At the ML-r²SCAN level, CuCl2F6 [C2/c] shows a CBM effective mass of 13 m_e.